Machine-learning estimates, not calculations

ML-HSE06 run on α-Al2O3 (space group R-3c), Mg on Al's site next to Mn on Al's site finished: binding energy (positive if they attract) (between neutral defects) = 2.13 eV
ML-predicted HSE06 run on monoclinic hafnium oxide (space group No. 14), Li atom occupying a Hf lattice site complexed with a Ta atom occupying a Hf lattice site finished: binding energy (positive if they attract) (Li_Hf(-3) + Ta_Hf(+1) → Li_Hf–Ta_Hf(-2)) = 0.94 eV
surrogate HSE06 run on ZnTe (zinc telluride), Ca atom occupying a Zn lattice site complexed with a P atom occupying a Te lattice site finished: binding energy (positive if they attract) (between neutral defects) = 0.25 eV
ML-HSE06 run on monoclinic zirconia, Be atom occupying a Zr lattice site complexed with a Cl atom occupying an O lattice site finished: binding energy (positive if they attract) (Be_Zr(-2) + Cl_O(+1) → Be_Zr–Cl_O(-1)) = 2.25 eV
ML-predicted HSE06 run on 4H-SiC (space group P63mc), Mn on C's site next to interstitial O finished: binding energy (positive if they attract) (Fermi level at the conduction band's bottom) = 0.32 eV
ML-estimated HSE06 run on α-quartz silica, Al atom occupying a Si lattice site complexed with a Se atom occupying an O lattice site finished: binding energy (positive if they attract) (Al_Si(0) + Se_O(+1) → Al_Si–Se_O(+1)) = 2.56 eV
ML-estimated HSE06 run on GaN (gallium nitride), P atom occupying a N lattice site complexed with Fe in an interstitial position finished: binding energy (positive if they attract) (Fermi level at the valence band's top) = 0.37 eV
estimated HSE06 run on Si2N2O (space group Cmc21), Mg on Si's site next to interstitial Cl finished: binding energy (positive if they attract) (Mg_Si(-2) + Cl_i(-1) → Mg_Si–Cl_i(-3)) = -0.43 eV
surrogate HSE06 run on cubic yttrium oxide, Ga atom occupying an O lattice site complexed with a Zr atom occupying an Y lattice site finished: binding energy (positive if they attract) (Ga_O(-1) + Zr_Y(-1) → Ga_O–Zr_Y(-2)) = 0.86 eV
ML-estimated HSE06 run on HfZrO4 (HZO) (space group No. 7), As atom occupying an O lattice site complexed with a W atom occupying a Hf lattice site, ordered alloy finished: binding energy (positive if they attract) (Fermi level at the host's own trapped hole's level) = -2.27 eV
ML-predicted HSE06 run on CdTe (cadmium telluride), Si atom occupying a Cd lattice site complexed with a Cd vacancy defect finished: binding energy (positive if they attract) (Si_Cd(+2) + v_Cd(-2) → Si_Cd–v_Cd(0)) = 1.19 eV
estimated HSE06 run on 2H-tungsten diselenide, Ti atom occupying a W lattice site complexed with a W vacancy defect finished: binding energy (positive if they attract) (Fermi level at the conduction band's bottom) = -0.72 eV